Approximate values from a learned model for known or invented materials:

Sr₂Al₅In (Cmcm)
functional: ML-r2SCAN meta-GGA
negative of the ratio of the real to the imaginary part of the permittivity at 633 nm: 0.06

MgPd₉Te₂ (P4/mmm)
functional: ML-r2SCAN meta-GGA
negative of the ratio of the real to the imaginary part of the permittivity at 633 nm: 0.17

PaP2 (P4/nmm)
functional: ML-r2SCAN+rVV10
negative of the ratio of the real to the imaginary part of the permittivity at 633 nm: 0.00

CaCr2 (P63/mmc)
functional: ML-r2SCAN meta-GGA
negative of the ratio of the real to the imaginary part of the permittivity at 633 nm: 0.24

SrNbAgP (P4/nmm)
functional: ML-r2SCAN meta-GGA
negative of the ratio of the real to the imaginary part of the permittivity at 633 nm: 0.07

Pt₂CuGa₆ (P3̄m1)
functional: ML-r2SCAN meta-GGA
negative of the ratio of the real to the imaginary part of the permittivity at 633 nm: 1.34

BaScMg₁₀ (Pmmm)
functional: ML-r2SCAN meta-GGA
negative of the ratio of the real to the imaginary part of the permittivity at 633 nm: 0.67

Mg₂In₃Ga₃ (Pmmm)
functional: ML-r2SCAN meta-GGA
negative of the ratio of the real to the imaginary part of the permittivity at 633 nm: 2.07

LaCu₂Ga₃ (P6/mmm)
functional: ML-r2SCAN meta-GGA
negative of the ratio of the real to the imaginary part of the permittivity at 633 nm: 0.31

Sc4Ru3Ag (P4/mmm)
functional: ML-r2SCAN meta-GGA
negative of the ratio of the real to the imaginary part of the permittivity at 633 nm: 0.13

NbAu₆Ga (P4/mmm)
functional: ML-r2SCAN meta-GGA
negative of the ratio of the real to the imaginary part of the permittivity at 633 nm: 0.27

ZnNi₆BPt₄ (P4/mmm)
functional: ML-r2SCAN meta-GGA
negative of the ratio of the real to the imaginary part of the permittivity at 633 nm: 0.52

Mg₂PtAu₄Si (P6̄2m)
functional: ML-r2SCAN meta-GGA
negative of the ratio of the real to the imaginary part of the permittivity at 633 nm: 0.45

B₆Pd₃Pt₆Rh₂ (C2/m)
functional: ML-r2SCAN meta-GGA
negative of the ratio of the real to the imaginary part of the permittivity at 633 nm: 0.09

K₁₄Ba₂AlGa₂₈Cu₂₁Au₁₀ (Amm2)
functional: ML-r2SCAN meta-GGA
negative of the ratio of the real to the imaginary part of the permittivity at 633 nm: 0.29

AcSc₂S₃ (P3̄m1)
functional: ML-r2SCAN meta-GGA
negative of the ratio of the real to the imaginary part of the permittivity at 633 nm: 2.12

Sb₉RhBi₂ (P4/mmm)
functional: ML-r2SCAN meta-GGA
negative of the ratio of the real to the imaginary part of the permittivity at 633 nm: 0.67

Ba₂Zn₈In₂₀Sn₃ (P4₂/ncm)
functional: ML-r2SCAN meta-GGA
negative of the ratio of the real to the imaginary part of the permittivity at 633 nm: 1.27

Ca₂Rh₅GaP₂ (P4/mbm)
functional: ML-r2SCAN meta-GGA
negative of the ratio of the real to the imaginary part of the permittivity at 633 nm: 0.03

La₂AsIn₂ (P4/mbm)
functional: ML-r2SCAN meta-GGA
negative of the ratio of the real to the imaginary part of the permittivity at 633 nm: 0.05

Pt7InGe2 (I222)
functional: ML-r2SCAN meta-GGA
negative of the ratio of the real to the imaginary part of the permittivity at 633 nm: 0.18

ScCo4Si (F-43m)
functional: ML-r2SCAN meta-GGA
negative of the ratio of the real to the imaginary part of the permittivity at 633 nm: 0.20

Pd₂In₃Sn₂ (C2/m)
functional: ML-r2SCAN meta-GGA
negative of the ratio of the real to the imaginary part of the permittivity at 633 nm: 0.62

Sr4RuIn (F-43m)
functional: ML-r2SCAN meta-GGA
negative of the ratio of the real to the imaginary part of the permittivity at 633 nm: 0.26